amorphous S12As6Se82
functional: ML-r2SCAN+D3
remark: a learned potential made the glass
predicted gap without tail states: 1.7 eV

glassy 54.3SiO2–15.6La2O3–30.1CaO (mol%)
functional: ML-HSE06
remark: a learned potential made the glass
predicted E_g (with band tails): 5.6 eV

glassy Ge36Ta6S58
functional: ML-HSE06
remark: a learned potential made the glass
predicted gap without tail states: 2.4 eV

glassy Ge25Sb25Se39Ga11
functional: ML-r2SCAN+D3
remark: a learned potential made the glass
predicted gap without tail states: 1.3 eV

amorphous Si80Al20 oxide
functional: ML-r2SCAN
remark: a learned potential made the glass
predicted E_g (with band tails): 5.0 eV

glassy Te22Si7Se71
functional: ML-r2SCAN+D3
remark: a learned potential made the glass
predicted gap without tail states: 1.3 eV

amorphous Sb75La25 oxide
functional: ML-r2SCAN
remark: a learned potential made the glass
predicted E_g (with band tails): 2.8 eV

glassy As35Si15Se50
functional: ML-HSE06
remark: a learned potential made the glass
predicted gap without tail states: 2.4 eV

glassy Ge32Sb7Se38Te23
functional: ML-HSE06
remark: a learned potential made the glass
predicted gap without tail states: 1.6 eV

glassy Ge17Te67S16
functional: ML-HSE06
remark: a learned potential made the glass
predicted gap without tail states: 1.4 eV

amorphous Ga51Sc31Al18 oxide
functional: ML-HSE06
remark: a learned potential made the glass
predicted E_g (with band tails): 4.7 eV

amorphous Ga31Te32Sb37
functional: ML-HSE06
remark: a learned potential made the glass
predicted gap without tail states: 1.5 eV